Surrogate-model predictions

- 3C-SiC, pair made of a P substitutional on Si and a Ga substitutional on Si (P_Si–Ga_Si): ML-predicted HSE06 Eb for Ga_Si⁻ + P_Si⁺ ⇌ (Ga_Si-P_Si)⁰ (energy cost of separating the pair) 0.51 eV